Values estimated by a neural network for possibly hypothetical materials (not simulated directly).

ML-r2SCAN meta-GGA run on Ba₃Y/amorphous SiO₂ stack (remark: a learned potential made the glass) finished: W_sep (unrelaxed) = 3.16 J/m²
ML-r2SCAN meta-GGA run on crystalline Nb₃Ru/amorphous HfO₂ stack, with 7 O/nm² at the interface (remark: a learned potential made the glass) finished: W_sep (unrelaxed) = 3.02 J/m²
ML-r2SCAN meta-GGA run on crystalline Pd₃Ir/amorphous HfO₂ stack, with 4.5 O/nm² at the interface (remark: a learned potential made the glass) finished: W_sep (unrelaxed) = 1.95 J/m²
ML-r2SCAN meta-GGA run on Hf₃Ni/amorphous HfO₂ stack (remark: a learned potential made the glass) finished: W_sep (unrelaxed) = 3.79 J/m²
ML-r2SCAN meta-GGA run on crystalline TiW/amorphous HfSiO₄ stack (remark: a learned potential made the glass) finished: W_sep (unrelaxed) = 2.83 J/m²
ML-r2SCAN meta-GGA run on Cd₃Nb/amorphous HfSiO₄ stack, with 2 O/nm² at the interface (remark: a learned potential made the glass) finished: W_sep (unrelaxed) = 1.14 J/m²
ML-r2SCAN meta-GGA run on HfV/amorphous HfO₂ stack, with 4.5 O/nm² at the interface (remark: a learned potential made the glass) finished: W_sep (unrelaxed) = 3.53 J/m²
ML-r2SCAN meta-GGA run on Ba₃Re/amorphous ZrO₂ stack (remark: a learned potential made the glass) finished: W_sep (unrelaxed) = 2.85 J/m²
ML-r2SCAN meta-GGA run on crystalline Os₃HfC₄/amorphous ZrO₂ stack, with 4.5 O/nm² at the interface (remark: a learned potential made the glass) finished: W_sep (unrelaxed) = 3.41 J/m²
ML-r2SCAN meta-GGA run on crystalline Ti₃HfN₄/amorphous ZrO₂ stack (remark: a learned potential made the glass) finished: W_sep (unrelaxed) = 2.23 J/m²
ML-r2SCAN meta-GGA run on largely disordered Mg₃Al/amorphous ZrO₂ stack (remark: a learned potential made the glass) finished: W_sep (unrelaxed) = 2.37 J/m²
ML-r2SCAN meta-GGA run on Cu₃Au/amorphous HfO₂ stack (remark: a learned potential made the glass) finished: W_sep (unrelaxed) = 1.08 J/m²